Values estimated by a neural network (not first-principles results).

[ML-r2SCAN meta-GGA] orthorhombic Cs2Ni3Se4 (Fddd, no. 70), neutral Se vacancy, Se-rich: E_form = 2.67 eV
[ML-r2SCAN+rVV10 with HSE06 band edges] rhombohedral RbTmO2(0001)/tetragonal copper indium sulfide (110) interface (remark: 4f levels left out): valence band discontinuity ΔE_v (positive if higher in RbTmO2) = 0.50 eV
[an ML model of a learned potential] melt-quenched amorphous silicon aluminum oxynitride (Al/(Si+Al) = 0.27, N/(N+O) = 0.11): specific mass = 2.43 g/cc
[ML-r2SCAN meta-GGA] orthorhombic SrSc2Pd3 (Pnma, no. 62): predicted band gap = 0.00 eV
[ML-r2SCAN+rVV10] cubic gallium arsenide (100) with a hexagonal cobalt(10-10) overlayer, fit 2 (remark: this method failed a lab check): separation work = 2.66 J m-2
[ML-r2SCAN+rVV10] (10-11) rhombohedral SrGa2As2O7 surface (R32, no. 155): γ_surf = 0.89 J m-2
[an ML model of the study of adsorption in HSE06+D4 (starting from r2SCAN's structures)] Zn3MnVN4 (Cmc21), (310) surface: hydrogen adsorption energy E_ads at the HSE06-D4 level = -0.95 eV
[ML-r2SCAN meta-GGA] (010) orthorhombic MgB4Te7 surface (Pmn2_1, no. 31): γ_surf = 0.24 J m-2
[ML-r2SCAN+rVV10] melt-quenched amorphous Ge0.12Te0.43Se0.45 (remark: a learned potential made the glass): gravimetric density = 4.95 g/cc
[ML-r2SCAN+rVV10] melt-quenched amorphous aluminum silicon oxynitride (Si/(Al+Si) = 0.37, N/(N+O) = 0.18) (remark: a learned potential made the glass): gravimetric density = 2.92 g/cc
[ML-r2SCAN meta-GGA] melt-quenched amorphous In0.77Ga0.15Zn0.08Ox (remark: a learned potential made the glass): static dielectric constant = 15.4
[ML-r2SCAN meta-GGA] triclinic Mg4Ag2Zn2Ge (P-1, no. 2): predicted band gap = 0.00 eV
[ML-HSE06+SOC] In0.125Al0.4375Ga0.4375P0.875Sb0.125/SiGe (65.625% Ge) heterostructure on a (110) GaAs substrate (remark: this method failed a lab check): conduction band discontinuity ΔE_c (positive if higher in Si0.34375Ge0.65625) = -0.20 eV
[ML-r2SCAN meta-GGA] Ba3CaAl8 (R3m): B_0 = 46.8 GPa
[ML-r2SCAN+rVV10] triclinic CaC2O4·3H2O (P-1, no. 2): predicted band gap = 4.10 eV
[ML-r2SCAN+rVV10] melt-quenched amorphous Ta0.74La0.26O2.24 (remark: a learned potential made the glass): gravimetric density = 7.42 g/cc